Neural-network predictions for materials that may not exist (not first-principles results):

[ML-r²SCAN] Cu2Si3Ni3TePt3 in Cmcm: plasma frequency along the direction where it is lowest = 2.41 eV
[ML-r²SCAN] Mg14CoPd in Amm2: plasma frequency along the direction where it is lowest = 4.34 eV
[ML-r²SCAN] Cu₃Mg₂₁Pt₃Sc₄Ta₂ in Amm2, #38: plasma frequency along the direction where it is lowest = 2.13 eV
[ML-r²SCAN] scandium palladium phosphide ScPd₆P₄ in P6̄, #174: plasma frequency along the direction where it is lowest = 2.10 eV
[ML-r²SCAN] Y-Rh-Ga-Al compound YRhGa₄Al in P4/mmm, #123: plasma frequency along the direction where it is lowest = 4.26 eV
[ML-r²SCAN] Fe₁₄GaGe in Cmmm, #65: plasma frequency along the direction where it is lowest = 4.31 eV
[ML-r²SCAN] Cu6GaSn in P-6m2: plasma frequency along the direction where it is lowest = 7.62 eV
[ML-r²SCAN] YHo2Ni2Sn3Pd in P2/m: plasma frequency along the direction where it is lowest = 2.31 eV
[ML-r²SCAN] Rh-Au-Al compound RhAu₇Al₂ in I4/mmm, #139: plasma frequency along the direction where it is lowest = 5.46 eV
[ML-r²SCAN] Pd-Cu-Ni compound Pd₃Cu₂Ni₇ in Fmmm, #69: plasma frequency along the direction where it is lowest = 5.22 eV
[ML-r²SCAN] Ba-La-Sn compound Ba₃La₃Sn₄ in Amm2, #38: plasma frequency along the direction where it is lowest = 0.66 eV
[ML-r²SCAN] gallium gold sulfide Ga₂AuS₄ in Pbam, #55: plasma frequency along the direction where it is lowest = 0.72 eV